Surrogate-model predictions

ferroelectric orthorhombic HfO2, Al_Hf–Mn_Hf center | estimated HSE06 hybrid DFT | binding energy (positive if they attract) (Fermi level at the host's own trapped hole's level): 0.14 eV